Estimates, from a fitted model

For each compound: ML-estimated optical dielectric constant; ML-estimated θ_D [K]; ML-estimated maximum zone-centre phonon frequency [cm⁻¹]
Fe<sub>0.7</sub>Cu<sub>0.3</sub>Cr<sub>2</sub>S<sub>4</sub> (Fd-3m), 12.0 378 390
Sr<sub>2</sub>Mg<sub>2</sub>Fe<sub>12</sub>O<sub>22</sub> (R-3m), 4.94 505 737
MgCu<sub>3</sub>Ti<sub>4</sub>O<sub>12</sub>, 6.2 616 746
CuTiF<sub>6</sub> (Fm-3m), 2.36 336 711
MgBi<sub>0.1</sub>Sb<sub>1.9</sub>Te<sub>4</sub>, 26.9 184 198
ZnCd<sub>2</sub>Fe<sub>4</sub>O<sub>9</sub>, 4.95 457 669
SnMo<sub>3</sub>O<sub>8</sub>, 6.3 533 795
TbMnS<sub>3</sub>, 8.9 312 355
In<sub>0.24</sub>Ga<sub>0.76</sub>N, 5.4 548 705
CoBiSe3, 16.5 190 248
Ca<sub>2</sub>PbI<sub>6</sub>, 4.48 121 167
Dy<sub>2</sub>BeI<sub>8</sub>, 4.21 113 369
FeI<sub>3</sub>, 6.0 120 214
Al<sub>2</sub>NiS<sub>4</sub>, 6.0 346 517
CaVAg<sub>3</sub>O<sub>5</sub>, 4.77 252 791
RbTbP<sub>2</sub>O<sub>7</sub>, 2.55 350 1190
C<sub>0.01</sub>Ga<sub>0.99</sub>I<sub>3</sub>, 4.60 106 289
Ga<sub>0.43</sub>In<sub>0.57</sub>P, 9.2 348 365
CNF, 2.04 185 2383
Sm<sub>0.9</sub>La<sub>0.1</sub>CuO<sub>3.15</sub> (R-3c), 10.8 452 599
Mg0.1Nb1.9Pb1.83O6.39, 5.8 306 866
La<sub>6</sub>Mn<sub>3</sub>Zn<sub>4</sub>Te<sub>19</sub>, 11.6 184 200
Zn0.7Hg0.3S, 5.8 259 347
Cr<sub>4</sub>CuS<sub>5</sub>, 11.7 320 392